Machine-learning estimates, not calculations

β-Ga2O3 in C2/m, N on O's site next to interstitial Ni by ML-hybrid DFT (HSE06) (remark: shallow levels aren't counted) -> transition level above valence band (0/-1) 3.8 eV
MgO, iodine-vacancy pair (I<sub>O</sub>–V<sub>O</sub>) by ML-estimated hybrid DFT (HSE06) (remark: shallow levels aren't counted) -> transition level above valence band (+2/+1) 3.33 eV